Machine-learning estimates for materials that may not exist.

Calculations on SrCoOS [Cmcm] with ML-r²SCAN yield a hole effective mass of 3 m_0. Calculations on a-Zr0.7La0.3O1.85 on a GaN substrate with ML-r2SCAN with hybrid band edges (remark: a learned potential made the glass; this method failed a lab check) yield an E_c(Zr0.7La0.3O1.85) - E_c(GaN) of 1.5 eV. With ML-r²SCAN, we obtain for LiCdAs [P4/nmm] (300 K) an isotopically pure lattice thermal conductivity of 2.2 W/mK. Calculations on Fe60Cr35Nb5 amorphous alloy with ML-r²SCAN (remark: a learned potential made the glass) yield a formation energy E_f of 0.3 eV/atom. Calculations on GeTa2O6 [Cm] with ML-r²SCAN yield a bulk modulus of 125 GPa. With ML-r2SCAN with HSE06 band edges, we obtain for N incorporated on the O sublattice in MgGaO3 [P-31m] (remark: further charges may be stable) an acceptor level (0/−1) above E_v of 2.8 eV. With ML-r²SCAN, we obtain for K2In3Pd18Pt15 [Pm] a rigidity modulus of 45 GPa. With ML-r2SCAN+rVV10 with HSE06 band edges, we obtain for the Cu(111)–LiNbO3(11−20) interface an n-type SBH of 0.8 eV. With ML-HSE, we obtain for the (11-20) surface plane of Sr3MgPtO6 [R-3c] (from the bulk band edges) an ionization energy of 4.0 eV. With ML-GGA-PBEsol, we obtain for Y6Al12Zn2Ni9 [C2/c] a rigidity modulus of 56 GPa. With ML-r²SCAN, we obtain for the InAs(001)/Mg2Er interface an interface energy of -1.2 J m-2. With ML-r2SCAN on a learned potential's paths, we obtain for N_{i} migration in C8H16N2O6Zn [P2_1/c] (ion charge: 2, path: the easiest) a migration energy barrier of 0.8 eV.